Estimates from a network trained on simulations for materials that may not exist (not simulated directly).

Formula; Method; Remark; Work of separation W_sep [J m⁻²]
R-3m PtTe(0001) on P4/mmm CoPt(100); ML-r2SCAN+rVV10; this method failed a lab check; 2.00
Co2MnGe(111)/Co2Si(100); ML-r2SCAN+rVV10; this method failed a lab check; 5.80
V3B4(001)/tetragonal BaTiO3(110); ML-r2SCAN+rVV10; this method failed a lab check; 2.24
cubic LaAlO3(100)/SrO(100); ML-r2SCAN+rVV10; this method failed a lab check; 1.69
Ti3Al(10-10)/CaZrO3(100), coincidence cell 2; ML-r2SCAN+rVV10; this method failed a lab check; 2.29
TaC(100)/Li2O(111); ML-r2SCAN+rVV10; this method failed a lab check; 0.69
NdHg(100)/Cu(100), coincidence cell 3; ML-r2SCAN+rVV10; this method failed a lab check; 2.69
TiB2(0001)/Cu(111), coincidence cell 4; ML-r2SCAN+rVV10; this method failed a lab check; 4.46